crystal; symmetry; case; method; remark; transition level ε(+1/0) measured from the VBM [eV]
tungsten dinitride (WN₂); Fd3̄m; H at an interstitial site (Hᵢ); ML-r²SCAN with HSE06 band edges; further charges may be stable; 1.40
Li₂NaS₄V; I4̄2m; vanadium antisite on the S site; ML-HSE06; further charges may be stable; 1.74
MgGa2SiAs4; I-42m; Ti on Ga's site; ML-r²SCAN with HSE06 band edges; further charges may be stable; 0.61
Cu₂GaO₄Sc; P3̄m1; Cl-on-O substitution (Cl_{O}); ML-HSE06; further charges may be stable; 2.41
BiPSe₃Te; P1̄; Br-on-Se substitution (Br_{Se}); ML-r²SCAN+rVV10 with HSE06 band edges; further charges may be stable; 1.07
CuO₂Rh; R3̄m; Rh antisite on the Cu site (Rh_{Cu}); ML-r²SCAN with HSE06 band edges; further charges may be stable; 0.64
Ca3Se2S; Cc; interstitial Se; ML-HSE06; further charges may be stable; 0.61
AlF₆Ga; R3̄; S-on-F substitution (S_{F}); ML-HSE06; further charges may be stable; 3.83
gadolinium oxysulphide (Gd₂O₂S); P3̄m1; Zr-on-Gd substitution (Zr_{Gd}); ML-HSE06; further charges may be stable; 3.60
Bi₂OS₂; P4/nmm; F-on-O substitution (F_{O}); ML-DD-RSH-CAM; further charges may be stable; 1.24
Cd3Ga2Si2Ag4Te4S8; P-1; P on Si's site; ML-r²SCAN with HSE06 band edges; further charges may be stable; 1.30
hafnium(IV) oxide (HfO₂); P2₁/c; Nb-on-Hf substitution (Nb_{Hf}); ML-HSE06; further charges may be stable; 3.60
barium fluorotitanate (BaTiF₆); R3̄m; Nb-on-Ti substitution (Nb_{Ti}); ML-HSE06; further charges may be stable; 5.34
Ca(SCN)2; C2/c; La on Ca's site; ML-r²SCAN with HSE06 band edges; further charges may be stable; 3.31
ReI3; P21/m; Te on I's site; ML-r²SCAN+rVV10 with HSE06 band edges; further charges may be stable; 0.14
Ba4Sb4S11; I-43m; Sb on Ba's site; ML-r²SCAN+rVV10 with HSE06 band edges; further charges may be stable; 1.40